Calculated results with some random noise added

{"formula": "InGaZnO4", "sg": "P2/m", "case": "Mg on Zn's site next to Si on Ga's site, an ordered alloy", "xc": "approximate DFT-HSE06", "Eb (Fermi energy at the valence band edge, isolated defects minus complex) [eV]": -0.17}
{"formula": "4H-carborundum", "sg": "P6₃mc, No. 186", "case": "N(C)–Hᵢ complex", "xc": "approximate DFT-HSE06", "Eb (Fermi energy at the conduction band edge, isolated defects minus complex) [eV]": 0.94}
{"formula": "monoclinic gallium sesquioxide", "case": "Mg(Ga)–Sn(Ga) complex", "xc": "approximate DFT-HSE06", "Eb (Fermi energy at the conduction band edge, isolated defects minus complex) [eV]": 0.56}
{"formula": "diamond cubic Si", "sg": "Fd-3m", "case": "Au on Si's site next to interstitial Cr", "xc": "approximate DFT-HSE06", "transition level ε(0/+1) measured from the VBM [eV]": 0.38}
{"formula": "α-Al2O3", "sg": "R-3c", "case": "F on O's site next to interstitial H", "xc": "approximate DFT-HSE06", "Eb ((F(O)-Hᵢ)•• from F(O)• + Hᵢ•, isolated defects minus complex) [eV]": -0.14}
{"formula": "m-zirconium(IV) oxide", "case": "Nb(Zr)–V(Zr) complex", "xc": "approximate DFT-HSE06", "remark": "the host may rearrange around Nb_Zr–v_Zr(0); the host may rearrange around v_Zr(0); v_Zr can rearrange into a lower defect", "Eb (neutral pair from neutral constituents, isolated defects minus complex) [eV]": 2.34}
{"formula": "disilicon dinitride oxide (Si₂N₂O)", "sg": "Cmc2₁, No. 36", "case": "C(N)–V(O) complex", "xc": "approximate DFT-HSE06", "Eb (neutral pair from neutral constituents, isolated defects minus complex) [eV]": 0.24}
{"formula": "hafnium(IV) oxide (HfO₂)", "sg": "Pca2₁, No. 29", "case": "La(Hf)–Mg(Hf) complex", "xc": "approximate DFT-HSE06", "transition level ε(-1/0) measured from the VBM [eV]": 0.75}